These calculated values have been blurred a little, so none is exact.

The predicted hole barrier from InP0.875Sb0.125 into Hg0.0625Cd0.9375S0.5Te0.5 for InP0.875Sb0.125/Hg0.0625Cd0.9375S0.5Te0.5 on GaSb(110), using approximate HSE06 + SOC, is 0.4 eV.
In approximate hybrid DFT (HSE06), the pairing energy (positive means attraction) for neutral defects associated with the complex formed by substitutional P on the N site and substitutional S on the N site in wurtzite gallium(III) nitride is about 0.20 eV.
For the hole barrier from InAs0.0625P0.9375 into In0.75Ga0.25As0.375P0.625 for InAs0.0625P0.9375/In0.75Ga0.25As0.375P0.625 on In0.5Ga0.5As(001), the approximate HSE06 + SOC value is about -0.18 eV.
If approximate r2SCAN+rVV10 with HSE06 band edges is used for Fm-3m Cs2PbCl6(111) on R-3m GaGeTe(0001), the resulting electron barrier from GaGeTe into Cs2PbCl6 is about -0.97 eV.
We consider Pd interstitial migration in wurtzite aluminium nitride (q = 0), for which the approximate DFT (r2SCAN) ΔE_m for migration in the (0 0 1) plane is about 1.12 eV.
Our approximate DFT (r2SCAN) estimate of the ΔE_seg (deepest site) for gold in titanium at 850 K is -0.42 eV.
The approximate PBE0 value of the pairing energy (positive means attraction) for (N_{O}–Si_{Hf})⁻ from N_{O}⁻ + Si_{Hf}⁰ for the complex formed by substitutional N on the O site and substitutional Si on the Hf site in polar orthorhombic hafnium dioxide (Pca2_1) is about 0.64 eV.
The approximate DFT (r2SCAN) result for the pairing energy (positive means attraction) for (Ca_{Hf}–W_{Hf})⁻ from Ca_{Hf}²⁻ + W_{Hf}⁺ of Ca on Hf's site next to W on Hf's site in monoclinic HfO2 (P21/c) is 0.8 eV.
We consider Zn in place of Ga or In at the interface of In0.5Ga0.5As on InP(001) (1.43×10¹⁴ per cm²), for which the approximate DFT (r2SCAN) energy of partitioning from InP into In0.5Ga0.5As is about -0.19 eV.
Next is Be migration by the interstitial mechanism in InP (F-43m, zinc-blende, charge +2), where approximate hybrid DFT (HSE06) puts the ΔE_m for 3D migration at about 1.04 eV.
In the approximate r2SCAN+rVV10 with HSE06 band edges description of the copper(100) (Fm-3m)/cobalt aluminate (100) (Fd-3m) contact (remark: this method failed a lab check: a barrier's change between two metals on one substrate), the Schottky barrier Φ_n is about 2.7 eV.
We consider the titanium(10-11)/single-layer tin monoxide contact, for which the approximate r2SCAN+rVV10 unrelaxed work of separation W_sep is about 2.40 J/m².
With the approximate hybrid DFT (HSE06) functional, the metastable E_CBM - E(−/2−) for the complex formed by substitutional Cu on the Ga site and an As vacancy in cubic gallium(III) arsenide works out to 0.08 eV.
Next is Al on C's site next to a vacancy of C in C (Fd-3m), where approximate hybrid DFT (HSE06) puts the pairing energy (positive means attraction) for neutral defects at about 6.92 eV.
